Values estimated by a neural network for known or invented materials

1. HfNiCu (I4mm), (110) surface: ML-RPBE adsorption energy of O by RPBE -1.2 eV
2. monoclinic CaAgGePd2Pt(0 0 1) surface (C2/m): ML-RPBE adsorption energy of N by RPBE 1.2 eV
3. monoclinic In2MgSr2(2 0 1) surface (C2/m): ML-r²SCAN adsorption energy of OH by r2SCAN -2.1 eV
4. tetragonal AuLa2O2(1 0 1) surface (I4/mmm): an ML model of the study of adsorption in HSE06+D4 (starting from r2SCAN+rVV10's structures) adsorption energy of O by HSE06+D4 -1.2 eV
5. tetragonal PtSrGe3(1 0 0) surface (I4mm): ML-RPBE adsorption energy of O by RPBE -0.7 eV
6. tetragonal W2SiB2(2 1 1) surface (P4/mbm): ML-RPBE adsorption energy of O by RPBE -1.1 eV
7. orthorhombic CdSb2Se2S2(1 0 0) surface (Pnma): ML-RPBE adsorption energy of H by RPBE 0.9 eV
8. tetragonal Ag8Si(1 0 3) surface (I4/mmm): an ML model of the study of adsorption in HSE06+D4 (starting from r2SCAN's structures) adsorption energy of H2O by HSE06+D4 -0.4 eV
9. Be2GeCN4 (I-4), (213) surface: an ML model of the study of adsorption in HSE06 (starting from r2SCAN's structures) adsorption energy of O by HSE06 0.9 eV
10. tetragonal Cu4Pd8Sr(1 0 1) surface (I4/mmm): ML-RPBE adsorption energy of C by RPBE 2.2 eV
11. monoclinic RbTaZn6Si3SnS10(0 1 0) surface (Cm): ML-RPBE adsorption energy of O by RPBE -0.7 eV
12. tetragonal Zn4CuLa5(1 1 0) surface (P4/mmm): ML-r²SCAN adsorption energy of C by r2SCAN 2.1 eV